Machine-learning estimates, not calculations

Q: What does ML-predicted r²SCAN+rVV10 give for CdI2-type PdTe2(0001) on top of cubic Ir(110)?
A: The work of separation is 2.7 J/m².

Q: What does ML-predicted r²SCAN+rVV10 give for hexagonal MoC(10-10) on top of cubic KBr(100) (remark: this method failed a lab check: work of separation)?
A: The work of separation is 0.4 J/m².

Q: What does ML-predicted r²SCAN+rVV10 give for Cmcm ZrTe5(010) on P21/c Ag2SiS3(10-1) (remark: this method failed a lab check: work of separation)?
A: The work of separation is 0.2 J/m².

Q: What does ML-predicted r²SCAN+rVV10 give for ReO3-type ScF3(100) on top of cubic BaSnO3(110)?
A: The work of separation is 2 J/m².

Task: estimate the ML-predicted r²SCAN+rVV10 result for tetragonal Ti5Si4(001) on top of L-Mg2NF(001) (remark: this method failed a lab check: work of separation).
Answer: work of separation 1.6 J/m²

Q: What does ML-predicted r²SCAN+rVV10 give for γ-Ni(111) on top of hexagonal ZrNi3(10-11)?
A: The work of separation is 4.1 J/m².

Q: What does ML-predicted r²SCAN+rVV10 give for monoclinic TaTe2(20-1) on top of cubic Ir(100)?
A: The work of separation is 1.8 J/m².

Q: What does ML-predicted r²SCAN+rVV10 give for tetragonal MoO2(101) on top of trigonal Co2AlSi2(01-11)?
A: The work of separation is 2.1 J/m².

Task: estimate the ML-predicted r²SCAN+rVV10 result for hexagonal K3Sb(0001) on top of 4H SiC(10-10).
Answer: work of separation 1.1 J/m²

Q: What does ML-predicted r²SCAN+rVV10 give for Immm Rb2PtS2(011) on C2/m Al2O3(100)?
A: The work of separation is 0.3 J/m².

Task: estimate the ML-predicted r²SCAN+rVV10 result for Fd-3m YPt2(110) on I4/mmm WSi2(101).
Answer: work of separation 3.4 J/m²

Q: What does ML-predicted r²SCAN+rVV10 give for cubic TiN(100) on top of chalcopyrite CuAlTe2(001) (remark: this method failed a lab check: work of separation)?
A: The work of separation is 0.6 J/m².